Estimates for ideal, clean interfaces

- cubic Cu₃Au(100)/monoclinic cobalt monogermanide (100) junction: ML-r²SCAN+rVV10 work of interfacial separation 2.91 J/m^2
- cubic YAg(110)/orthorhombic bismuth vanadate (010) junction: ML-r²SCAN+rVV10 (remark: this method failed a lab check: work of separation) work of interfacial separation 2.35 J/m^2
- tetragonal silver aluminum telluride (110)/orthorhombic InSbS₃(001) junction: ML-r²SCAN+rVV10 work of interfacial separation 0.32 J/m^2
- cubic TbMg(111)/monoclinic Nb₆C₅(021) junction: ML-r²SCAN+rVV10 work of interfacial separation 3.06 J/m^2
- tetragonal dicobalt boride (101)/tetragonal copper indium sulfide (101) junction: ML-r²SCAN+rVV10 (remark: this method failed a lab check: work of separation) work of interfacial separation 1.73 J/m^2
- cubic rhodium(110)/cubic ZrIr₃(100) junction: ML-r²SCAN+rVV10 work of interfacial separation 5.22 J/m^2
- P63/mmc Ti2AlC(0001) on P4/mbm Nb3B2(111): ML-r²SCAN+rVV10 work of interfacial separation 4.67 J/m^2
- hexagonal titanium monoselenide (101̄0)/monoclinic Ni₅Ge₃(110) junction: ML-r²SCAN+rVV10 work of interfacial separation 1.73 J/m^2
- R-3m CaUO4(01-12) on Pnma CuSbS2(001): ML-r²SCAN+rVV10 work of interfacial separation 0.67 J/m^2
- Cmcm SrSn(111) on Pnma TcP3(100): ML-r²SCAN+rVV10 (remark: this method failed a lab check: work of separation) work of interfacial separation 1.39 J/m^2
- hexagonal V₂GaC(0001)/trigonal MgBe₂N₂(0001) junction: ML-r²SCAN+rVV10 (remark: this method failed a lab check: work of separation) work of interfacial separation 3.92 J/m^2
- cubic SrPd₂(111)/hexagonal SrAg₅(112̄1) junction: ML-r²SCAN+rVV10 work of interfacial separation 1.84 J/m^2
- Cmcm Pd3S(111) on Fm-3m NaF(100): ML-r²SCAN+rVV10 (remark: this method failed a lab check: work of separation) work of interfacial separation 0.57 J/m^2
- cubic SrMg(110)/cubic YAg(100) junction: ML-r²SCAN+rVV10 work of interfacial separation 1.7 J/m^2
- orthorhombic Cu₃Al(001)/cubic copper(110) junction: ML-r²SCAN+rVV10 work of interfacial separation 3.23 J/m^2
- hexagonal CoSn(0001)/cubic cadmium telluride (111)A junction: ML-r²SCAN+rVV10 (remark: this method failed a lab check: work of separation) work of interfacial separation 1.52 J/m^2
- hexagonal titanium silicon carbide (0001)/tetragonal Cu₂CdSiTe₄(103) junction: ML-r²SCAN+rVV10 (remark: this method failed a lab check: work of separation) work of interfacial separation 3.08 J/m^2
- tetragonal tetrapalladium sulfide (100)/hexagonal Nb₃Te₄(101̄0) junction: ML-r²SCAN+rVV10 work of interfacial separation 1.98 J/m^2
- rhombohedral Ti₈C₅(011̄5)/trigonal dititanium oxide (0001) junction: ML-r²SCAN+rVV10 work of interfacial separation 4 J/m^2
- hexagonal carbon(0001)/cubic trichromium silicide (111) junction: ML-r²SCAN+rVV10 work of interfacial separation 1.19 J/m^2
- tetragonal niobium arsenide (001)/trigonal Ti₃O(101̄0) junction: ML-r²SCAN+rVV10 work of interfacial separation 5.13 J/m^2
- cubic rubidium hexachloroplatinate (110)/cubic strontium telluride (100) junction: ML-r²SCAN+rVV10 work of interfacial separation 0.29 J/m^2
- cubic thorium monotelluride (110)/tetragonal niobium arsenide (103) junction: ML-r²SCAN+rVV10 work of interfacial separation 1.91 J/m^2
- orthorhombic dicobalt silicide (001)/tetragonal CsAuCl₃(001) junction: ML-r²SCAN+rVV10 (remark: this method failed a lab check: work of separation) work of interfacial separation 0.43 J/m^2
- hexagonal lanthanum(0001)/tetragonal dizirconium silicide (101) junction: ML-r²SCAN+rVV10 work of interfacial separation 2.55 J/m^2
- hexagonal rhenium(0001)/orthorhombic V₆Si₅(010) junction: ML-r²SCAN+rVV10 work of interfacial separation 4.78 J/m^2
- rhombohedral LiPb(011̄2)/orthorhombic barium magnesium fluoride (010) junction: ML-r²SCAN+rVV10 (remark: this method failed a lab check: work of separation) work of interfacial separation 0.46 J/m^2
- tetragonal Y₂BiO₂(001)/cubic scandium monoselenide (100) junction: ML-r²SCAN+rVV10 work of interfacial separation 1.36 J/m^2
- P63/mmc ZrNi3(0001) on I4/mmm NbGa3(001): ML-r²SCAN+rVV10 work of interfacial separation 3.51 J/m^2
- cubic indium monotelluride (110)/cubic niobium-germanium(110) junction: ML-r²SCAN+rVV10 work of interfacial separation 2.57 J/m^2
- cubic copper(110)/cubic cobalt disilicide (110) junction: ML-r²SCAN+rVV10 work of interfacial separation 3.05 J/m^2
- cubic FeNi₃(100)/orthorhombic iron diphosphide (101) junction: ML-r²SCAN+rVV10 (remark: this method failed a lab check: work of separation) work of interfacial separation 4.06 J/m^2